formula	theory	interfacial energy [J m⁻²]
W on O-terminated diamond(111)	ML-DFT-r2SCAN	-3.36
Cr3Si/AlP(110) contact	ML-DFT-r2SCAN	2.08
Lu5Si3/Si(110) contact, with Er segregation	ML-DFT-r2SCAN	0.28
LaRh2/c-BN(110) contact	ML-DFT-r2SCAN	3.38
Ti3SiC2/AlGaN2(10-10) contact	ML-DFT-r2SCAN	-1.11
WSi2/CdTe(001) contact	ML-DFT-r2SCAN	2.06
RhO2/Si(111) contact, with Pt segregation	ML-DFT-r2SCAN	-5.88
Sr on AlGaN2(10-10)	ML-DFT-r2SCAN	0.31